Estimates, from a fitted model

Columns: ML-estimated highest optical phonon frequency [meV]; ML-estimated compression modulus [GPa]; ML-estimated Debye θ [K]
samarium vanadium tin sulfide Sm₂V₈Sn₃S₂₁: 50.5, 76, 332
BaMg₂Si₆Ni₄N₁₀: 116, 155, 617
aluminum chromium oxide Al₀.₇₂Cr₁.₂₈O₃: 93.4, 217, 732
Fe₂CCl₂: 119, 33.2, 245
NaRu(GeO₃)(OH)₂: 244, 70, 414
cesium lead tin chloride Cs₂Pb₀.₉₅Sn₀.₀₅Cl₆: 36.5, 10.5, 123
ytterbium silicide Yb₄Si₃: 39.9, 66, 242
rubidium manganese oxide RbMnO₂ (Pmmn): 84.7, 67, 345
Y(BrO₃)₃: 110, 37.0, 273
cesium lanthanum oxide CsLaO₂: 49.4, 67, 270